amorphous tin-antimony-tellurium-selenium (36 at.% Sn, 8 at.% Sb, 6 at.% Te and 50 at.% Se) by ML-r2SCAN (remark: a learned potential made the glass) → static k value 33